ML estimates.

AlAs/ZnMgSe (Zn content 87.5%) heterostructure, strained to GaAs (001) | ML-HSE06+SOC (remark: this method failed a lab check) | VBO (AlAs relative to Zn₀.₈₇₅Mg₀.₁₂₅Se) 0.57 eV
Mg2Ti2V2Ga4C7 (R-3m) | ML-DFT-r2SCAN | ΔEf -0.35 eV/atom
AcOBr(001) with a LaBi(100) overlayer | ML-r2SCAN+rVV10 with HSE06 band edges (remark: this method failed a lab check) | n-type Schottky barrier height 1.25 eV
W₃Nb/HfSiO₄ interface | ML-DFT-r2SCAN (remark: a learned potential made the glass) | work per unit area to separate the interface without relaxation 1.97 J/m²
amorphous Ni57Ti32Al11 oxide | ML-r2SCAN+rVV10 (remark: a learned potential made the glass) | E_form -2.47 eV/atom
a-Ta₁₁.₉Si₁₁.₉Zr₇.₅O₆₈.₇ | ML-r2SCAN+rVV10 (remark: a learned potential made the glass) | mass density ρm 5.07 g/cm^3
HgHf₂S₄ (No. 164) | ML-r2SCANh | estimated E_gap 1.04 eV
Fe6Rh7Ga (R-3) | ML-DFT-r2SCAN | ΔEf -0.29 eV/atom
Imm2 SrSi6N8(010) on I41/a CaMoO4(001) | ML-r2SCAN+rVV10 with HSE06 band edges | VBO (SrSi₆N₈ relative to CaMoO₄) 2.65 eV
a-Si0.53Sr0.28Ta0.19ON0.54 | ML-DFT-r2SCAN (remark: a learned potential made the glass) | E_form -2.34 eV/atom
Ti2Nb2Mo3 (C2/m), neutral Nb vacancy, Nb-rich | ML-DFT-r2SCAN | defect formation energy 3.12 eV
Na₂LaYS₄(001) surface (No. 10) | ML-DFT-r2SCAN | surface energy γ 0.48 J/m²